Sc$_{5}$Te$_{2}$Ti$_{4}$Y$_{5}$ (I4/mcm) | ML-r2SCAN | B/G 1.87
MnSi$_{5}$Y$_{3}$ (P-62m) | ML-r2SCAN | B/G 1.44